{"formula": "LiAlCrO5", "sg": "Cmcm, #63", "xc": "ML-r2SCAN+U", "hole effective mass [mₑ]": 2.16}
{"formula": "Lu2Si2As4Se11", "sg": "Cm, #8", "xc": "ML-DFT-HSE06", "electronic part of the relative permittivity (εel)": 8.6}
{"formula": "non-crystalline Hf14.1Zr11.1B4.7Ta3.7O66.5", "xc": "ML-r2SCAN+rVV10", "remark": "a learned potential made the glass", "Young modulus [GPa]": 128}
{"formula": "non-crystalline AlTeS (atomic ratio Al:Te:S = 8:57:35)", "xc": "ML-r2SCAN+rVV10", "remark": "a learned potential made the glass", "dens. [g/cc]": 4.62}